According to ML-r²SCAN, Ba<sub>4</sub>SrCaGa<sub>7</sub>Cu<sub>7</sub>B<sub>4</sub> (space group #166) has a ρ<sub>0λ</sub> along the best axis of 20.1 ×10⁻¹⁶ Ω m².
At the ML-r²SCAN level, Ir<sub>4</sub>Pt (space group #113) shows a ρ<sub>0λ</sub> along the best axis of 4.78 ×10⁻¹⁶ Ω m².
At the ML-r²SCAN level, La<sub>3</sub>Pt<sub>2</sub>Sn<sub>3</sub> (space group #63) shows a ρ<sub>0λ</sub> along the best axis of 28.6 ×10⁻¹⁶ Ω m².
According to ML-r²SCAN, Sr<sub>5</sub>Zn<sub>2</sub>As<sub>3</sub>Pd<sub>6</sub> (space group #51) has a ρ<sub>0λ</sub> along the best axis of 20.8 ×10⁻¹⁶ Ω m².
At the ML-r²SCAN level, La<sub>2</sub>Ni<sub>3</sub>IrGa<sub>4</sub> (space group #87) shows a ρ<sub>0λ</sub> along the best axis of 10.6 ×10⁻¹⁶ Ω m².
At the ML-r2SCAN+rVV10 level, Y<sub>5</sub>SiAt<sub>4</sub> (space group #87) shows a ρ<sub>0λ</sub> along the best axis of 18.1 ×10⁻¹⁶ Ω m².
At the ML-r²SCAN level, Ba<sub>4</sub>Sr<sub>4</sub>InAg<sub>12</sub>Rh<sub>8</sub> (space group #115) shows a ρ<sub>0λ</sub> along the best axis of 21.1 ×10⁻¹⁶ Ω m².
According to ML-r²SCAN, Ca<sub>2</sub>Tl<sub>3</sub>Ge<sub>4</sub>Pd<sub>15</sub> (space group #25) has a ρ<sub>0λ</sub> along the best axis of 17.1 ×10⁻¹⁶ Ω m².